Estimates from a network trained on simulations for possibly hypothetical materials (not calculations).

Calculations on Pt in hcp Co at 450 K with ML-r²SCAN yield a free energy of segregation to grain boundaries of -0.25 eV.
Calculations on Ni<sub>61</sub>B<sub>22</sub>P<sub>17</sub> glass with ML-r²SCAN (remark: a learned potential made the glass; the modulus is about 15% above a fully relaxed glass's) yield a Young's modulus of 143 GPa.
Calculations on the (100) surface plane of NbMo<sub>5</sub>C<sub>6</sub> [Pnma] with ML-r²SCAN yield a work function of 4.43 eV.
With ML-r2SCAN with HSE06 band edges, we obtain for V<sub>Dy</sub> in DyAl<sub>2</sub>O<sub>4</sub>I [C2/m] (in the growth that favours it most) (remark: further charges may be stable) a formation energy with Fermi level in mid gap of 2.39 eV.
With ML-r2SCAN+rVV10, we obtain for LiNb<sub>3</sub>SbBr<sub>3</sub>Cl<sub>4</sub> [P3m1] a hole mass of 4.1 m_e.
With ML-r²SCAN, we obtain for Al<sub>4</sub>Ge<sub>3</sub>O<sub>12</sub> [P2/m] a bulk modulus of 208 GPa.
Calculations on V (110) on CaTiO<sub>3</sub> (001) with ML-r2SCAN+rVV10 with HSE06 band edges yield an electron barrier of -0.03 eV.
Calculations on the Pt<sub>2</sub>Si (112) [I4/mmm]/Ba<sub>5</sub>Nb<sub>4</sub>O<sub>15</sub> (0001) [P-3m1] interface with ML-r2SCAN+rVV10 with HSE06 band edges (remark: this method failed a lab check) yield an electron barrier of 1.33 eV.